Within ML-DFT-r2SCAN, a-SiO2-MgO-La2O3-Al2O3 (molar ratio 68.8:23.7:4.8:2.7) (remark: a learned potential made the glass) is found to have a predicted gap with tail states of 4.36 eV. Within ML-DFT-HSE06, a-Ga0.74Mg0.26O0.79N0.39 (remark: a learned potential made the glass) is found to have a predicted gap with tail states of 3.17 eV. amorphous Sc52Al48 oxynitride with 7% N was studied in ML-DFT-HSE06 (remark: a learned potential made the glass), where its predicted gap with tail states equals 4.55 eV. amorphous La60Sc22Al18 oxide was studied in ML-DFT-r2SCAN (remark: a learned potential made the glass), where its predicted gap with tail states equals 3.95 eV.